{"compound": "β-Al0.5Ga1.5O3/β-In0.5Ga1.5O3 on β-Ga2O3(001)", "method": "an ML model of a dielectric-dependent hybrid + SOC", "remark": "this method failed a lab check", "conduction band offset Ec(β-In₀.₅Ga₁.₅O₃) − Ec(β-Al₀.₅Ga₁.₅O₃) [eV]": -0.72}
{"compound": "NaNbO₃/SrTiO₃ heterojunction on a (001) SrZrO₃ substrate", "method": "an ML model of a dielectric-dependent hybrid + SOC", "remark": "this method failed a lab check", "conduction band offset Ec(SrTiO₃) − Ec(NaNbO₃) [eV]": 0.35}
{"compound": "PbHf₀.₂₅Ti₀.₇₅O₃/NaSbO₃ heterojunction on a (001) BiScO₃ substrate", "method": "an ML model of a dielectric-dependent hybrid + SOC", "remark": "this method failed a lab check", "conduction band offset Ec(NaSbO₃) − Ec(PbHf₀.₂₅Ti₀.₇₅O₃) [eV]": -1.30}
{"compound": "β-(Al₀.₂₅Ga₀.₇₅)₂O₃/β-Al₀.₅In₀.₅GaO₃ heterojunction on a (001) β-AlGaO₃ substrate", "method": "an ML model of a dielectric-dependent hybrid + SOC", "remark": "this method failed a lab check", "conduction band offset Ec(β-Al₀.₅In₀.₅GaO₃) − Ec(β-Al₀.₅Ga₁.₅O₃) [eV]": -0.55}
{"compound": "Sr0.5Ca0.5SnO3/SrHf0.5Ge0.5O3 on CaTiO3(001)", "method": "an ML model of a dielectric-dependent hybrid + SOC", "remark": "this method failed a lab check", "conduction band offset Ec(SrHf₀.₅Ge₀.₅O₃) − Ec(Sr₀.₅Ca₀.₅SnO₃) [eV]": 2.24}
{"compound": "SrTiO3/CaZr0.25Sn0.75O3 on PrScO3(001)", "method": "an ML model of a dielectric-dependent hybrid + SOC", "remark": "this method failed a lab check", "conduction band offset Ec(CaZr₀.₂₅Sn₀.₇₅O₃) − Ec(SrTiO₃) [eV]": 1.11}
{"compound": "PbZr0.75Hf0.25O3/LaScO3 on LSAT(001)", "method": "an ML model of a dielectric-dependent hybrid + SOC", "remark": "this method failed a lab check", "conduction band offset Ec(LaScO₃) − Ec(PbZr₀.₇₅Hf₀.₂₅O₃) [eV]": 2.35}
{"compound": "β-Al₁.₂₅In₀.₂₅Ga₀.₅O₃/β-(Al₀.₁₂₅Ga₀.₈₇₅)₂O₃ heterojunction on a (010) β-Al₀.₅Ga₁.₅O₃ substrate", "method": "an ML model of a dielectric-dependent hybrid + SOC", "remark": "this method failed a lab check", "conduction band offset Ec(β-Al₀.₂₅Ga₁.₇₅O₃) − Ec(β-Al₁.₂₅In₀.₂₅Ga₀.₅O₃) [eV]": -0.49}
{"compound": "β-(In₀.₁₂₅Ga₀.₈₇₅)₂O₃/β-(Al₀.₇₅Ga₀.₂₅)₂O₃ heterojunction on a (010) β-Ga₂O₃ substrate", "method": "an ML model of a dielectric-dependent hybrid + SOC", "remark": "this method failed a lab check", "conduction band offset Ec(β-Al₁.₅Ga₀.₅O₃) − Ec(β-In₀.₂₅Ga₁.₇₅O₃) [eV]": 1.69}
{"compound": "SrSn₀.₂₅Ti₀.₇₅O₃/Ba₀.₅Pb₀.₅Hf₀.₅Ti₀.₅O₃ heterojunction on a (001) BiIn₀.₇₅Lu₀.₂₅O₃ substrate", "method": "an ML model of a dielectric-dependent hybrid + SOC", "remark": "this method failed a lab check", "conduction band offset Ec(Ba₀.₅Pb₀.₅Hf₀.₅Ti₀.₅O₃) − Ec(SrSn₀.₂₅Ti₀.₇₅O₃) [eV]": 0.48}
{"compound": "LaSc₀.₅In₀.₅O₃/Ba₀.₅Ca₀.₅SnO₃ heterojunction on a (001) YScO₃ substrate", "method": "an ML model of a dielectric-dependent hybrid + SOC", "remark": "this method failed a lab check", "conduction band offset Ec(Ba₀.₅Ca₀.₅SnO₃) − Ec(LaSc₀.₅In₀.₅O₃) [eV]": -3.10}
{"compound": "Ba0.5Sr0.5TiO3/CaHfO3 on KTa0.5Sb0.5O3(001)", "method": "an ML model of a dielectric-dependent hybrid + SOC", "remark": "this method failed a lab check", "conduction band offset Ec(CaHfO₃) − Ec(Ba₀.₅Sr₀.₅TiO₃) [eV]": 2.67}